A fitted model's guesses for possibly hypothetical materials (not simulated directly).

- amorphous As23Sb18Ga16Te40Se3: ML-r²SCAN+D3 (remark: a learned potential made the glass) predicted gap without tail states 1.14 eV
- amorphous Si88Sc12 oxide: ML-r2SCAN (remark: a learned potential made the glass) predicted gap with tail states 4.73 eV
- amorphous As21Sb14Si11S54: ML-HSE06 (remark: a learned potential made the glass) predicted gap without tail states 2.56 eV
- melt-quenched amorphous aluminum magnesium silicon oxide (Mg/(Al+Mg+Si) = 0.29, Si/(Al+Mg+Si) = 0.24): ML-HSE06 (remark: a learned potential made the glass) predicted gap with tail states 5.19 eV
- melt-quenched amorphous SiBaON (32.3 at.% Si, 4.4 at.% Ba, 51.9 at.% O and 11.4 at.% N): ML-r2SCAN (remark: a learned potential made the glass) predicted gap with tail states 3.53 eV
- melt-quenched amorphous scandium tantalum aluminum oxide (Ta/(Sc+Ta+Al) = 0.37, Al/(Sc+Ta+Al) = 0.23): ML-r2SCAN (remark: a learned potential made the glass) predicted gap with tail states 3.88 eV
- melt-quenched amorphous SiLaMgON (30.3 at.% Si, 4.7 at.% La, 4.3 at.% Mg, 37.6 at.% O and 23 at.% N): ML-HSE06 (remark: a learned potential made the glass) predicted gap with tail states 4.39 eV
- melt-quenched amorphous Ge–Sb–Se–S (21 at.% Ge, 10 at.% Sb, 25 at.% Se and 44 at.% S): ML-HSE06 (remark: a learned potential made the glass) predicted gap without tail states 2.65 eV